Learned estimates of DFT results for possibly hypothetical materials (not calculations):

As6 La1 Mn3 Nb1 O22 (space group No. 14) by ML-HSE06 -> electronic permittivity 3.27
O7 Pd3 Zn1 (space group No. 62) by ML-r2SCAN -> electronic permittivity 8.7
O7 Sr2 V2 (space group No. 12) by ML-HSE06 -> electronic permittivity 3.10
Cl3 Li2 Na1 (space group No. 25) by ML-r2SCAN -> electronic permittivity 2.48